Learned estimates of DFT results for real and hypothetical materials:

[ML-r2SCAN+U] Ba6Co3ScO12 (space group C2) (remark: without LO-TO splitting): highest Γ-point phonon frequency = 646 cm⁻¹
[ML-r2SCAN+U] Sr6ZrMn3Se4O24 (space group P1) (remark: without LO-TO splitting): highest Γ-point phonon frequency = 826 cm⁻¹